Estimated by a model fitted to DFT

Calculations on P63/mmc Ti2AlN(0001) on Pm-3m TiIr3(111) with surrogate r²SCAN+rVV10 yield a work of separation of 5.92 J/m².